Machine-learning estimates, not calculations

Calculations on O_C bound to a nearest-neighbour C vacancy with charge -2 in 3C-SiC with surrogate HSE06 yield a migration barrier of 4.16 eV. Calculations on the Ba_Si-Si_N pair in β-Si3N4 with surrogate HSE06 (remark: shallow levels aren't counted) yield a CBM-referenced depth of ε(+2/+1) of 4.35 eV. With estimated r2SCAN, we obtain for diffusing F interstitials in the +1 charge state in θ-Al2O3 an activation energy for migration of 1.21 eV. With surrogate HSE06, we obtain for a chromium interstitial next to interstitial lithium in diamond cubic Si (remark: shallow levels aren't counted) a +2/+1 thermodynamic level (from VBM) of 0.63 eV. Calculations on Fe at a site normally held by Zn in the first coordination shell of an interstitial Zn atom in wurtzite ZnO with ML-predicted HSE06 yield a binding energy (positive if they attract) (between neutral defects) of 0.76 eV. Calculations on interstitial He atoms in Au (space group Fm-3m) (fcc) with estimated r2SCAN yield a migration barrier of 0.18 eV. With ML-predicted HSE06, we obtain for the N-on-O substitution with Ca occupying one Zn site as its nearest neighbour in crystalline InGaZnO4, with Ga and Zn ordered in rows a binding energy for E_F pinned at the conduction band's bottom of -0.22 eV. With surrogate r2SCAN, we obtain for Cd hopping via vacancies in TiC (space group Fm-3m) (rock-salt, on Ti's site, paired with a vacancy of Ti) a long-range migration barrier of 4.95 eV. With ML-estimated HSE06, we obtain for the Si_Al substitutional defect with the O interstitial as its nearest neighbour in wurtzite AlN a binding energy with the Fermi level at mid-gap of 0.48 eV. Calculations on the nearest-neighbour configuration of Ag on the Hf sublattice and F on the O sublattice in monoclinic HfO2 (space group P21/c) with ML-predicted HSE06 (remark: shallow levels aren't counted) yield a -1/-2 charge-state transition energy above the VBM of 1.79 eV. Calculations on interstitial magnesium diffusion in SnO (space group P4/nmm) (tetragonal, charge +2) with ML-r2SCAN yield a migration energy of 0.68 eV. Calculations on a complex of a single Se atom replacing P and the N_P substitutional defect at nearest-neighbour separation in zinc-blende GaP (space group F-43m) with surrogate HSE06 yield a binding energy associated with N_P(0) + Se_P(+1) → N_P–Se_P(+1) of 0.04 eV.